A fitted model's guesses for possibly hypothetical materials.

The (10-11) surface of Tb2ScCo3 (space group R-3m) was studied in an ML model of the study of adsorption in HSE06 (starting from r²SCAN+rVV10's structures), where its HSE06-calculated sulfur adsorption energy ΔE_S equals -3.30 eV.
a (10-11)-oriented RbBiS2 surface (space group R-3m, no. 166) (from the bulk band edges) was studied in ML-HSE06, where its ionisation energy equals 4.49 eV.
Within ML-r²SCAN+rVV10 with HSE06 band edges, F on O's site in Si6H12O2 (space group P-1) (remark: further charges may be stable) is found to have a donor level (0/+) above Ev of 2.23 eV.
C2Sr3Nb3N8 (space group Im-3m) was studied in ML-r2SCAN, where its bulk elastic modulus equals 167 GPa.
Within ML-r²SCAN+rVV10, non-crystalline Bi41Ge23S36 (remark: a learned potential made the glass) is found to have an elastic modulus of 29.3 GPa.
BaZrO3 (110) grown on Mg2NF (101) was studied in ML-r²SCAN+rVV10 with HSE06 band edges, where its VBO (film − the substrate) equals -2.20 eV.
Pu2ZrO6 (space group P42/nmc, no. 137) was studied in ML-HSE06, where its static dielectric constant ε0 equals 28.7.
Within ML-r²SCAN+U, a (001)-oriented Y16Mo15O48Se surface (space group P-1, no. 2) is found to have a surface formation energy of 1.53 J m⁻².
Within ML-r²SCAN+rVV10, InSnSe3 (space group P-1, no. 2) is found to have a bulk elastic modulus of 31.0 GPa.
Within ML-r²SCAN+rVV10, the (110) surface of BiB7O12 (space group P1) is found to have a surface formation energy of 0.63 J m⁻².
Ba3InSe4I (space group I4/mcm, no. 140) was studied in ML-r²SCAN and r²SCAN+rVV10, where its static dielectric constant ε0 equals 16.6.
non-crystalline Ge18Sb82 was studied in ML-r²SCAN+rVV10 (remark: a learned potential made the glass), where its mass density ρm equals 5.96 g cm⁻³.
Within ML-r²SCAN+U, Si2TeO7 (space group P-31c, no. 163) is found to have an effective mass (holes) of 6.9 m₀.
Within ML-HSEsol, Li2Y3Pd2AuIn3 (space group P3m1, no. 156) (remark: without LO-TO splitting) is found to have an ω_max(Γ) of 310 1/cm.
YOF (0001) (rhombohedral oxyfluoride structure) with a Tl (0001) overlayer was studied in ML-r²SCAN+rVV10 with HSE06 band edges, where its electron injection barrier equals 2.44 eV.
ZnO (10-10) with a VNi2Ga overlayer was studied in ML-r²SCAN with HSE06 band edges (remark: this method failed a lab check), where its electron injection barrier equals -0.18 eV.